Meanwhile, the ML-estimated bulk modulus of K3CaH5 is 19.9 GPa.

Meanwhile, the ML-estimated Debye temperature of BaCuS2 is 260 kelvin.

Meanwhile, the ML-estimated mean atomic volume of La6Co2Si is 27.4 Å³.

Meanwhile, the ML-estimated bulk modulus of LaAgSn is 75 GPa.